Values estimated by a neural network for possibly hypothetical materials (not simulated directly)

an ML model of the study of a defect (r2SCAN, against HSE06's band edges, with one trapped carrier's self-interaction removed) run on trigonal GeSiO4 (space group P3_121, No. 152), As_Si defect (remark: further charges may be stable) finished: defect formation energy at mid-gap under the most favorable growth conditions = 0.56 eV
ML-DFT-r2SCAN run on MoNi3 on BeTe(001) finished: interface energy E_int = 1.34 J/m^2
ML-DFT-r2SCAN run on rhombohedral Zn4TeSe3 (space group R-3m, No. 166), (01-18) slab finished: VBM depth below vacuum = 5.15 eV
ML-r2SCAN+U run on triclinic Ni6CaNaAu4O12 (space group P1, No. 1) finished: predicted E_gap = 0.05 eV
ML-r2SCAN with HSE06's shift run on glassy yttrium oxynitride (N/(N+O) = 0.58) (remark: a learned potential made the glass; this method failed a lab check) finished: predicted Tauc bandgap E_g = 2.77 eV
ML-r2SCAN+rVV10 run on triclinic C6H4AgP5 (space group P-1, No. 2) finished: ΔE_f = 0.08 eV per atom
ML-DFT-HSE06 run on NaTaS5 (space group P21/c), interstitial Ta (remark: further charges may be stable) finished: (0/+) charge transition level above the VBM = 1.15 eV
ML-DFT-r2SCAN run on Sr6In9Pd (space group P63/mmc) finished: bulk resistivity at room temperature = 60 micro-ohm cm
ML-DFT-r2SCAN run on monoclinic gadolinium niobate (space group C2/c, No. 15) (remark: without LO-TO splitting) finished: maximum zone-center phonon frequency (no LO-TO splitting) = 800 cm^-1
ML-r2SCAN+rVV10 run on monolayer GeSe/Mo(111) interface finished: unrelaxed separation energy per unit area = 4.47 J/m^2
ML-r2SCAN with HSE06's shift run on glassy aluminum boron zirconium oxynitride (B/(Al+B+Zr) = 0.35, Zr/(Al+B+Zr) = 0.07, N/(N+O) = 0.34) (remark: a learned potential made the glass; this method failed a lab check) finished: predicted Tauc bandgap E_g = 4.42 eV
ML-r2SCAN+rVV10 run on monolayer SnSe2/NbS2 interface finished: unrelaxed separation energy per unit area = 0.27 J/m^2